Estimates for ideal, clean interfaces

ML-estimated r2SCAN+rVV10 predicts that a film of orthorhombic AlInN$_2$(010) [wurtzite (10-10)] on monoclinic GdTaO$_4$(001) has a work of interfacial separation of 1.45 J/m^2. ML-estimated r2SCAN+rVV10 predicts that a film of cubic YZn(110) on trigonal GaPO$_4$(10-10) (remark: this method failed a lab check: work of separation) has a work of interfacial separation of 1.99 J/m^2. ML-estimated r2SCAN+rVV10 gives a film of orthorhombic Ag$_2$SeO$_4$(001) on orthorhombic TcP$_3$(100) a work of interfacial separation of 1.65 J/m^2. ML-estimated r2SCAN+rVV10 gives a film of tetragonal TiH$_2$(101) on rhombohedral LaAlO$_3$(10-11) (remark: this method failed a lab check: work of separation) a work of interfacial separation of 0.87 J/m^2. ML-estimated r2SCAN+rVV10 gives a film of trigonal AlAsO$_4$(01-12) on cubic C(110) a work of interfacial separation of 1.55 J/m^2. ML-estimated r2SCAN+rVV10 gives a film of hexagonal TiB$_2$(0001) on tetragonal TiAl$_3$(112) a work of interfacial separation of 4.26 J/m^2. ML-estimated r2SCAN+rVV10 predicts that P-3m1 SiTe2(01-11) on P4/mbm YB4(100) has a work of interfacial separation of 1.75 J/m^2. ML-estimated r2SCAN+rVV10 predicts that a film of orthorhombic ScGe$_2$(021) on tetragonal Bi$_2$O$_2$Se(103) (remark: this method failed a lab check: work of separation) has a work of interfacial separation of 1.24 J/m^2.